Estimates for ideal, clean interfaces

{"formula": "monoclinic LaNbO4(110) on top of trigonal La2O3(0001)", "xc": "ML-estimated r2SCAN+rVV10", "work of separation W_sep [J/m²]": 1.14}
{"formula": "B2 TbZn(100) on top of hexagonal MoC(10-10)", "xc": "ML-estimated r2SCAN+rVV10", "work of separation W_sep [J/m²]": 4.15}
{"formula": "face-centered cubic Pb(111) on top of orthorhombic BaAg2(011)", "xc": "ML-estimated r2SCAN+rVV10", "work of separation W_sep [J/m²]": 1.07}
{"formula": "rock-salt ThGe(100) on top of cubic AlAs(110)", "xc": "ML-estimated r2SCAN+rVV10", "remark": "this method failed a lab check: work of separation", "work of separation W_sep [J/m²]": 1.07}
{"formula": "TiO2(100) [P42/mnm] on top of trigonal BaMg2As2(10-11)", "xc": "ML-estimated r2SCAN+rVV10", "work of separation W_sep [J/m²]": 0.68}
{"formula": "cubic RbF(100) on top of hexagonal WSe2(0001)", "xc": "ML-estimated r2SCAN+rVV10", "work of separation W_sep [J/m²]": 0.26}
{"formula": "hexagonal CaAgP(10-10) on top of SnSe(100) [Pnma]", "xc": "ML-estimated r2SCAN+rVV10", "work of separation W_sep [J/m²]": 1.02}
{"formula": "P63/mmc Zr(0001) on Pm-3m PdCu3(111)", "xc": "ML-estimated r2SCAN+rVV10", "work of separation W_sep [J/m²]": 3.97}
{"formula": "NaCl-type HgPo(100) on top of cubic NiAl(110)", "xc": "ML-estimated r2SCAN+rVV10", "work of separation W_sep [J/m²]": 1.47}
{"formula": "hexagonal TaB2(10-11) on top of cubic MgRh2O4(110)", "xc": "ML-estimated r2SCAN+rVV10", "remark": "this method failed a lab check: work of separation", "work of separation W_sep [J/m²]": 3.18}
{"formula": "hexagonal MnTe(0001) on top of rhombohedral KErS2(10-11)", "xc": "ML-estimated r2SCAN+rVV10", "work of separation W_sep [J/m²]": 0.61}
{"formula": "tetragonal HfH2(101) on top of trigonal ZrTe2(0001)", "xc": "ML-estimated r2SCAN+rVV10", "work of separation W_sep [J/m²]": 0.66}
{"formula": "D019 Ti3Al(0001) on top of hexagonal WC(10-10)", "xc": "ML-estimated r2SCAN+rVV10", "work of separation W_sep [J/m²]": 5.44}
{"formula": "Cmcm TaB(111) on P4/nbm BaAl2Te4(100)", "xc": "ML-estimated r2SCAN+rVV10", "remark": "this method failed a lab check: work of separation", "work of separation W_sep [J/m²]": 0.93}
{"formula": "rhombohedral PdCoO2(01-12) on top of trigonal SrMg2As2(10-11)", "xc": "ML-estimated r2SCAN+rVV10", "remark": "this method failed a lab check: work of separation", "work of separation W_sep [J/m²]": 1.08}
{"formula": "tetragonal CuInS2(101) on top of tetragonal ZnSnP2(101)", "xc": "ML-estimated r2SCAN+rVV10", "work of separation W_sep [J/m²]": 1.21}
{"formula": "hexagonal La(0001) on top of tetragonal Ni2B(211)", "xc": "ML-estimated r2SCAN+rVV10", "work of separation W_sep [J/m²]": 3.59}
{"formula": "orthorhombic NbB(010) on top of hexagonal AlN(11-20)", "xc": "ML-estimated r2SCAN+rVV10", "remark": "this method failed a lab check: work of separation", "work of separation W_sep [J/m²]": 2.67}
{"formula": "Pm-3m VRh3(100) on P-4m2 InGaSb2(100) [zincblende (110)]", "xc": "ML-estimated r2SCAN+rVV10", "remark": "this method failed a lab check: work of separation", "work of separation W_sep [J/m²]": 2.81}
{"formula": "hexagonal WC(11-20) on top of cubic ZrIr3(111)", "xc": "ML-estimated r2SCAN+rVV10", "work of separation W_sep [J/m²]": 5.73}
{"formula": "rhombohedral RbHoO2(0001) on top of cubic SrZrO3(110)", "xc": "ML-estimated r2SCAN+rVV10", "work of separation W_sep [J/m²]": 0.26}
{"formula": "tetragonal ZnF2(100) on top of B1 MgO(100)", "xc": "ML-estimated r2SCAN+rVV10", "work of separation W_sep [J/m²]": 0.67}
{"formula": "tetragonal Y2BiO2(103) on top of rhombohedral LaCuO2(01-12)", "xc": "ML-estimated r2SCAN+rVV10", "remark": "this method failed a lab check: work of separation", "work of separation W_sep [J/m²]": 1.1}
{"formula": "cubic K2O(111) on top of cubic ZnTe(111)A", "xc": "ML-estimated r2SCAN+rVV10", "work of separation W_sep [J/m²]": 0.83}
{"formula": "Pt3Sn(111) deposited on AlF3(11−20)", "xc": "ML-estimated r2SCAN+rVV10", "remark": "this method failed a lab check: a work of adhesion's change between two substrates", "work of separation W_sep [J/m²]": 0.33}
{"formula": "P4/mmm TiAlN2(001) [rock salt (100)] on Fm-3m AcH2(110)", "xc": "ML-estimated r2SCAN+rVV10", "work of separation W_sep [J/m²]": 1.26}
{"formula": "trigonal Zr5Te6(11-20) on top of hexagonal TiSe(10-10)", "xc": "ML-estimated r2SCAN+rVV10", "work of separation W_sep [J/m²]": 1.15}
{"formula": "Ir(111) deposited on Al-terminated Nb2AlC(0001)", "xc": "ML-estimated r2SCAN+rVV10", "remark": "this method has passed no lab check, and failed one on pairs that react", "work of separation W_sep [J/m²]": 5.15}
{"formula": "tetragonal TiSb2(110) on top of cubic FeNi3(111)", "xc": "ML-estimated r2SCAN+rVV10", "work of separation W_sep [J/m²]": 2.98}
{"formula": "cubic LaPt2(110) on top of cubic Rb2Se(110)", "xc": "ML-estimated r2SCAN+rVV10", "remark": "this method failed a lab check: work of separation", "work of separation W_sep [J/m²]": 0.94}
{"formula": "Im-3m W(100) on P63/m Ba4Ta2O9(10-10)", "xc": "ML-estimated r2SCAN+rVV10", "remark": "this method failed a lab check: work of separation", "work of separation W_sep [J/m²]": 0.89}
{"formula": "Pnma NiSi(111) on P42/mnm MgF2(100)", "xc": "ML-estimated r2SCAN+rVV10", "remark": "this method failed a lab check: work of separation", "work of separation W_sep [J/m²]": 0.49}